Surrogate-model predictions

[ML-HSE06] Hf0.5Zr0.5O2 in hafnia's polar orthorhombic form, with Hf and Zr in alternate (001) planes, arsenic atom occupying an oxygen site next to a Cu_i interstitial: neutral-state association energy = 3.4 eV
[surrogate r2SCAN] fluorite-type NiSi2, vacancy-mediated W_Si (V_Si partner): migration barrier = 2.13 eV
[surrogate HSE06] diamond-cubic Ge, interstitial Fe atom and an interstitial Cu atom side by side: fixed-charge binding energy for Cu_i(+1) + Fe_i(+1) → Cu_i–Fe_i(+2) = -0.04 eV
[ML-HSE06] hexagonal La2O3, C at a La site next to a Ni_i interstitial: stabilization energy of the pair in C_La(-5) + Ni_i(0) → C_La–Ni_i(-5) = 2.23 eV
[ML-estimated HSE06] monoclinic HfO2, missing O atom beside Re substituting for Hf (remark: shallow levels aren't counted): -2/-3 ionization level above the VBM = 5.16 eV
[estimated r2SCAN] InP (space group F-43m), Ge migration by the interstitial mechanism, zinc-blende, charge 0: kinetic barrier to long-range diffusion = 0.82 eV
[ML-r2SCAN] SiC, 0 state of As(i), 4H: migration barrier = 1.48 eV
[ML-predicted HSE06] zinc-blende ZnS, antimony at a zinc site next to silicon on the zinc site: neutral complex dissociation energy = 0.61 eV
[ML-HSE06] TiO2 (space group I41/amd), P_i with charge -1, anatase: long-range migration barrier = 1.5 eV
[ML-estimated HSE06] w-AlN, Sn on Al's site next to a vacancy of Al: binding energy (positive if they attract) (between neutral defects) = 3.72 eV
[ML-estimated HSE06] CuAu-I ordered InGaAs2 (space group P-4m2), Ge substituting for Ga and an empty Ga lattice site side by side, an ordered alloy (remark: shallow levels aren't counted): transition level above valence band (-1/-2) = 0.33 eV
[ML-estimated HSE06] β-Si3N4, Ge substituting for Si paired with Zr in place of one Si atom: complex binding energy with E_F at the conduction band's bottom = -1.28 eV
[surrogate HSE06] zinc-blende SiGe (space group F-43m), interstitial fluorine next to a Li_i interstitial, an ordered alloy (remark: shallow levels aren't counted): transition level above valence band (+2/0) = 0.06 eV
[estimated HSE06] zinc-blende GaAs, complex of a Ga atom occupying an As site and interstitial Cl: complex binding energy for total charge +1 = 1.14 eV
[ML-HSE06] zinc-blende CdTe (space group F-43m), nearest-neighbor pair of a Cd atom at an interstitial site and the Te vacancy (remark: shallow levels aren't counted): ε(+4/+2) − E_V = 0.07 eV
[ML-HSE06] zircon (ZrSiO4), nearest-neighbour configuration of As at a site normally held by Si and interstitial O: binding energy, neutral complex from neutral partners = 2.11 eV